Surrogate-model predictions

Compound, Theory, Ideal work of separation (W_sep) [J/m^2]
Mo2N(101) grown on YH2(110), surrogate r2SCAN+rVV10, 2.64
Sc5Si3(0001) grown on FeCo(110), surrogate r2SCAN+rVV10, 3.53